Estimates for ideal, clean interfaces

- bcc Na(110) on hexagonal NbN(10-11): surrogate r2SCAN+rVV10 work of separation (WoS) 1.1 J/m^2
- Fd-3m LaNi2(100) on Ia-3 Lu2O3(100): surrogate r2SCAN+rVV10 (remark: this method failed a lab check: work of separation) work of separation (WoS) 2.2 J/m^2
- P4132 Mo3Al2C(110) on Pnma Ca3SiO(001): surrogate r2SCAN+rVV10 (remark: this method failed a lab check: work of separation) work of separation (WoS) 1.8 J/m^2
- tetragonal Zr<sub>3</sub>Te(110) on cubic TlBr(110): surrogate r2SCAN+rVV10 (remark: this method failed a lab check: work of separation) work of separation (WoS) 1.7 J/m^2
- I4/mmm Y2BiO2(001) on Fd-3m YIr2(110): surrogate r2SCAN+rVV10 work of separation (WoS) 2.9 J/m^2
- Pm-3m ZrRh3(100) on I4/mmm RbAgO(110): surrogate r2SCAN+rVV10 (remark: this method failed a lab check: work of separation) work of separation (WoS) 1.5 J/m^2
- B2 HoRh(110) on tetragonal Mo<sub>3</sub>B<sub>2</sub>(100): surrogate r2SCAN+rVV10 work of separation (WoS) 3.7 J/m^2
- Fddd Ag2SO4(011) on Cmc21 BaZnF4(010): surrogate r2SCAN+rVV10 work of separation (WoS) 0.7 J/m^2
- cubic TiRu(110) on tetragonal CsAgO(110): surrogate r2SCAN+rVV10 (remark: this method failed a lab check: work of separation) work of separation (WoS) 1.4 J/m^2
- hexagonal MoS<sub>2</sub>(0001) on tetragonal LaOF(101): surrogate r2SCAN+rVV10 work of separation (WoS) 0.3 J/m^2
- Ce(001) bonded to MoN-terminated δ-MoN-structured MoN(11−20): surrogate r2SCAN+rVV10 (remark: this method has passed no lab check, and failed one on pairs that react) interfacial cleavage energy 3.6 J/m^2
- trigonal Sc<sub>2</sub>C(01-11) on B2 PrMg(110): surrogate r2SCAN+rVV10 work of separation (WoS) 1.8 J/m^2
- D022 NbGa<sub>3</sub>(001) on tetragonal ZrSiS(001): surrogate r2SCAN+rVV10 work of separation (WoS) 1.1 J/m^2
- P6/mmm LaZn5(10-10) on P-3m1 HfS2(0001): surrogate r2SCAN+rVV10 (remark: this method failed a lab check: work of separation) work of separation (WoS) 1.2 J/m^2
- orthorhombic SrBi<sub>2</sub>Ta<sub>2</sub>O<sub>9</sub>(100) on hexagonal PbI<sub>2</sub>(0001): surrogate r2SCAN+rVV10 work of separation (WoS) 0.3 J/m^2
- rutile CoF<sub>2</sub>(100) on β-BeO<sub>2</sub>H<sub>2</sub>(001): surrogate r2SCAN+rVV10 work of separation (WoS) 1.1 J/m^2
- tetragonal Ta<sub>2</sub>B(001) on tetragonal AuI(001): surrogate r2SCAN+rVV10 (remark: this method failed a lab check: work of separation) work of separation (WoS) 1.4 J/m^2
- trigonal HfTe<sub>2</sub>(0001) on zinc-blende BeTe(110): surrogate r2SCAN+rVV10 (remark: this method failed a lab check: work of separation) work of separation (WoS) 0.2 J/m^2
- pyrochlore Bi<sub>2</sub>Ir<sub>2</sub>O<sub>7</sub>(111) on tetragonal TiGa<sub>3</sub>(112): surrogate r2SCAN+rVV10 work of separation (WoS) 2.4 J/m^2
- I41/a CaMoO4(101) on I-42d ZnCN2(110): surrogate r2SCAN+rVV10 work of separation (WoS) 0.9 J/m^2
- Pm-3m Pd3Sn(100) on Pnma Cr3C(011): surrogate r2SCAN+rVV10 work of separation (WoS) 4.2 J/m^2
- orthorhombic PtGe(001) on cubic YMg(100): surrogate r2SCAN+rVV10 work of separation (WoS) 3.5 J/m^2
- CsCl-type NdCd(111) on hexagonal Hf(0001): surrogate r2SCAN+rVV10 work of separation (WoS) 2.7 J/m^2
- cubic Ba<sub>3</sub>SnO(100) on C15 LuIr<sub>2</sub>(110): surrogate r2SCAN+rVV10 work of separation (WoS) 2.5 J/m^2